Within ML-r2SCAN+rVV10, a (111) slab of C$_4$H$_4$IRbN$_2$O$_3$ (No. 14) is found to have a filled surface-state level above E$_v$ of 0.53 eV.

A (10$\bar{1}$0) slab of FrP$_3$O$_6$(SeO$_3$)$_2$ (No. 173) was studied in ML-r2SCAN, where its filled surface-state level above E$_v$ equals 0.43 eV.

A (010) slab of Ca$_5$Nb$_2$O$_{10}$ (No. 43) was studied in ML-r2SCAN, where its filled surface-state level above E$_v$ equals 0.55 eV.

A (110) slab of TaO(PO$_4$) (tantalum oxyphosphate) (No. 85) was studied in ML-r2SCAN+U, where its filled surface-state level above E$_v$ equals 0.38 eV.